# Values estimated by a neural network for materials that may not exist (not first-principles results)

formula	space group	method	interband ε2 (0.75 eV)
Sn4Ti9Sc4Ge	P6/mmm, no. 191	ML-r²SCAN	40
MnCoRu6	P4/mmm	ML-r²SCAN	112
CaHfRh2In4	Amm2	ML-r²SCAN	39
Sr5Si4	C2/m, no. 12	ML-r²SCAN	9
CeAgGe	P63/mmc	ML-r²SCAN	14
AuPt2Ca2	C2/c, no. 15	ML-r²SCAN	31
AsNiZn2	P4/mmm, no. 123	ML-r²SCAN	25
Sc2WMn3	C2/m	ML-r²SCAN	48
LaMg3Al2Fe3CuPd	P1	ML-r²SCAN	53
TiAl2In15Ir12Pt6	I-4	ML-r²SCAN	44
Ag4Mg3	I-43d	ML-r2SCAN+rVV10	49
Y4Pd3Sn	Pmm2	ML-r²SCAN	43